Machine-learning estimates, not calculations

1. pyrite-type CuS<sub>2</sub>(100) on top of monoclinic NdS<sub>2</sub>(010): ML-r2SCAN+rVV10 (remark: this method failed a lab check: work of separation) work of separation (WoS) 0.76 J m⁻²
2. rutile IrO<sub>2</sub>(110) on top of tetragonal MnGa(001): ML-r2SCAN+rVV10 work of separation (WoS) 4.32 J m⁻²
3. hexagonal Re(10-11) on top of stannite Ag<sub>2</sub>ZnSnS<sub>4</sub>(103): ML-r2SCAN+rVV10 (remark: this method failed a lab check: work of separation) work of separation (WoS) 3.32 J m⁻²
4. orthorhombic FeSe<sub>2</sub>(001) on top of orthorhombic ScAlN<sub>2</sub>(100) [wurtzite (11-20)]: ML-r2SCAN+rVV10 work of separation (WoS) 1.81 J m⁻²